amorphous Sr0.67Si0.33O1.33 by ML-r²SCAN+rVV10 (remark: a learned potential made the glass) => Young's modulus 61 GPa